Estimates for ideal, clean interfaces

R-3m RbTmO2(10-14) on P-3m1 AgScSe2(10-10) / ML-r2SCAN+rVV10 / work of separation per unit area 0.62 J m-2
AuI(001) on top of HfPdSn(100) / ML-r2SCAN+rVV10 / work of separation per unit area 0.95 J m-2
MoP(10-11) on top of Y5Si3(10-10) / ML-r2SCAN+rVV10 / work of separation per unit area 3.48 J m-2
HfMo2(110) on top of HfSe3(10-1) / ML-r2SCAN+rVV10 (remark: this method failed a lab check: work of separation) / work of separation per unit area 3.25 J m-2
Zr2InN(0001) on top of HfIr3(111) / ML-r2SCAN+rVV10 / work of separation per unit area 5.35 J m-2
NbAu2(10-10) on top of BP(100) / ML-r2SCAN+rVV10 (remark: this method failed a lab check: work of separation) / work of separation per unit area 4.38 J m-2
Ibam SiS2(010) on Pnma YScO3(001) / ML-r2SCAN+rVV10 / work of separation per unit area 0.4 J m-2
Ta(111) on top of TiO2(101) [P42/mnm] / ML-r2SCAN+rVV10 (remark: this method failed a lab check: work of separation) / work of separation per unit area 2.84 J m-2